Estimates, from a fitted model

# ML-estimated high-frequency dielectric constant; ML-estimated heat of formation [eV/atom]; ML-estimated fundamental gap [eV]
BaPHCl6 3.1, -1.46, 4.96
GeCoH6 5.8, 0.14, 3.31
BaSi4O9 2.7, -3.21, 7.11
Ta3Ca3N7 8, -1.44, 1.47
Pr2HgS4 6.9, -1.77, 2.02
Cs0.32Ba0.68Fe2Se3 7.2, -0.94, 0.44
tellurium dichloride 5.0, -0.51, 2.32
Zr0.99Hf0.01I2.87 9, -1.11, 0.67
Ba4CoTeO6 4.4, -2.45, 1.79
Fe0.96Ge0.04Rh2S4 16, -0.53, 0.59
IrNbLiO5 6.7, -2.03, 1.09
Sr2H3BrF6 2.3, -2.79, 7.42
chromium hexafluoride 2.7, -2.03, 3.07
FeGdSe3 12, -1.22, 0.60
Al0.77In0.23As 9, -0.52, 2.11
Y2Fe2S5 9, -1.52, 1.06